Surrogate-model predictions

When tetragonal Nb3Si2(100)/orthorhombic Pd3Te2(010) is calculated with ML-estimated r²SCAN+rVV10, the work of separation is 3.42 J/m^2.